Properties predicted by machine learning for known or invented materials (not calculations).

[ML-r²SCAN+rVV10, quasi-harmonic to first order] RbNaCrSe2 in P1: mean linear thermal expansion at 300 K by r2SCAN = 24.7 10⁻⁶/K